Surrogate-model predictions for possibly hypothetical materials (not simulated directly).

We ran ML-r²SCAN+rVV10 on NbZrO$_{x}$ glass (Nb:Zr = 88:12) (remark: a learned potential made the glass) and found that its elastic modulus is 71 GPa.
When Cs15La5Ta4V6O40 [P-3m1] is calculated with ML-HSE, the predicted band-gap energy is 4.37 eV.
When Zr2Au6Zn [C2/m] is calculated with ML-r²SCAN, the plasma frequency ω$_{p}$ is 3.64 eV.
We ran ML-r²SCAN+rVV10 on V$_{8}$N (110) on top of Cu$_{3}$VS$_{4}$ (100) (remark: this method failed a lab check) and found that its W$_{sep}$ is 2.88 J m-2.
When β-YF3-type YF$_{3}$ (010) with an In (101) overlayer is calculated with ML-r²SCAN+rVV10 with HSE06 band edges, the barrier height Φ$_{Bn}$ is 3.39 eV.
When monoclinic VNi$_{3}$P$_{3}$ [C2/m] is calculated with ML-r²SCAN, the ρ(300 K) is 56 μΩ·cm.
We ran ML-r²SCAN with HSE06 band edges on TiSb in contact with InAlAs$_{2}$ (001) (remark: this method failed a lab check) and found that its barrier height Φ$_{Bn}$ is 0.45 eV.
When P63/mmc Tm(10-10) on I4/mmm SrO2(001) is calculated with ML-r²SCAN+rVV10 (remark: this method failed a lab check), the W$_{sep}$ is 6.96 J m-2.
We ran ML-r²SCAN on a neutral N-site vacancy ($\mathrm{v_{N}}$) in monoclinic Ti$_{5}$VC$_{3}$N$_{3}$ [C2/m] (at the N-rich extreme) and found that its E$_{form}$ is 2.46 eV.
We ran ML-r²SCAN+rVV10 with HSE06 band edges on the HfTe$_{2}$–1L-BiOBr interface (remark: this method failed a lab check) and found that its barrier height Φ$_{Bn}$ is 0.00 eV.
When Ir3Mg on amorphous ZrO2 with 4.5 O/nm² between them is calculated with ML-r²SCAN (remark: a learned potential made the glass), the unrelaxed work of separation is 3.57 J m-2.
When Sn on the Bi site ($\mathrm{Sn_{Bi}}$) in orthorhombic BiVO$_{4}$ [Cmcm] is calculated with ML-r²SCAN with HSE06 band edges (remark: further charges may be stable), the E(0/1-) - E$_{VBM}$ is 2.17 eV.
When triclinic K$_{2}$La$_{2}$In$_{7}$B$_{4}$Ru$_{5}$ [P1] is calculated with ML-r²SCAN, the incompressibility is 50.3 GPa.
When amorphous Ge12Sb36W11Si41 is calculated with ML-r²SCAN (remark: a learned potential made the glass), the static dielectric constant ε$_{0}$ is 21.2.
When Si on Ga's site in Ga4Sb3As [P-43m] is calculated with ML-HSE (remark: further charges may be stable), the E(1+/0) - E$_{VBM}$ is 0.51 eV.
We ran ML-r²SCAN+rVV10 on Al$_{0.57}$Hf$_{0.23}$Zr$_{0.2}$O$_{x}$ glass (remark: a learned potential made the glass) and found that its formation energy per atom (E$_{form}$) is -3.45 eV per atom.